Estimated by a model fitted to DFT

crystal & method & remark & work of separation [J/m²] \\
\hline
film of PdCoO$_2$(01$\bar{1}$2) (R$\bar{3}$m) on TaN(11$\bar{2}$0) (P$\bar{6}$2m) & ML-predicted r2SCAN+rVV10 & - & 2.37 \\
film of PtAl(100) (P2$_1$3) on TiAlN$_2$(001) (P4/mmm) [rock salt (100)] & ML-predicted r2SCAN+rVV10 & - & 2.16 \\
rutile-structured ZnF$_2$(100) with a Pt$_3$Sn(111) overlayer & ML-predicted r2SCAN+rVV10 & this method has passed no lab check, and failed one on pairs that react & 0.51 \\
P6/mmm VB2(10-11) on Im-3m W(110) & ML-predicted r2SCAN+rVV10 & - & 4.7 \\
P4/mmm MnPt(110) on Fd-3m ZrMo2(111) & ML-predicted r2SCAN+rVV10 & - & 4.43 \\
C2/m TaAs2(10-1) on I41/a BaAu2O4(112) & ML-predicted r2SCAN+rVV10 & this method failed a lab check: work of separation & 2.69 \\
SrO-ended cubic perovskite-structured SrTiO$_3$(001) with an AgMg(110) overlayer & ML-predicted r2SCAN+rVV10 & this method failed a lab check: a work of adhesion's change between two substrates & 0.79 \\
Pm-3m NdHg(110) on I41/amd ZrSiO4(100) & ML-predicted r2SCAN+rVV10 & this method failed a lab check: work of separation & 1.3 \\
film of SiC(111)B (F$\bar{4}$3m) on TiS$_2$(0001) (P$\bar{3}$m1) & ML-predicted r2SCAN+rVV10 & - & 1.05 \\
I41md NbAs(001) on I4/mcm Nb5Si3(110) & ML-predicted r2SCAN+rVV10 & - & 5.13 \\
film of Nb$_2$GaC(0001) (P6$_3$/mmc) on ZnSb(100) (Pbca) & ML-predicted r2SCAN+rVV10 & this method failed a lab check: work of separation & 3.01 \\
film of TmTl(110) (Pm$\bar{3}$m) on Mg$_4$Nb$_2$O$_9$(0001) (P$\bar{3}$c1) & ML-predicted r2SCAN+rVV10 & this method failed a lab check: work of separation & 1.38 \\
film of HgCdO$_2$(010) (C2/m) on LiNbO$_2$(0001) (P6$_3$/mmc) & ML-predicted r2SCAN+rVV10 & - & 1.21 \\
film of Ta$_2$Si(112) (I4/mcm) on AuSn(0001) (P6$_3$/mmc) & ML-predicted r2SCAN+rVV10 & - & 3.16 \\
Cmcm HfSi2(021) on P4/mmm PdHg(101) & ML-predicted r2SCAN+rVV10 & - & 2.31 \\
P-3m1 Ta2C(01-11) on P4/mmm TiAl(001) & ML-predicted r2SCAN+rVV10 & - & 4.34 \\
film of VH$_2$(110) (Fm$\bar{3}$m) on PdSe$_2$(001) (Pbca) & ML-predicted r2SCAN+rVV10 & this method failed a lab check: work of separation & 1.33 \\
film of YGe$_3$(010) (Cmcm) on VH$_2$(111) (Fm$\bar{3}$m) & ML-predicted r2SCAN+rVV10 & - & 1.97 \\
film of NbPd$_3$(112) (I4/mmm) on Bi$_2$O$_2$Se(112) (I4/mmm) & ML-predicted r2SCAN+rVV10 & this method failed a lab check: work of separation & 1.89 \\
lithium niobate-structured LiTaO$_3$(10$\bar{1}$0) with a Ca(001) overlayer & ML-predicted r2SCAN+rVV10 & this method failed a lab check: a work of adhesion's change between two substrates & 1.4 \\
film of Ni$_3$B(001) (Pnma) on V$_3$Sb(100) (Pm$\bar{3}$n) & ML-predicted r2SCAN+rVV10 & - & 4.66 \\
film of AlF$_3$(10$\bar{1}$4) (R$\bar{3}$c) on AlTaO$_4$(010) (Pbcn) & ML-predicted r2SCAN+rVV10 & - & 1.36 \\
film of WSi$_2$(001) (I4/mmm) on NiO(100) (Fm$\bar{3}$m) & ML-predicted r2SCAN+rVV10 & this method failed a lab check: work of separation & 1.4 \\
film of Y$_3$TaO$_7$(010) (C222$_1$) on Rb$_2$S$_3$(010) (Cmc2$_1$) & ML-predicted r2SCAN+rVV10 & - & 1.02 \\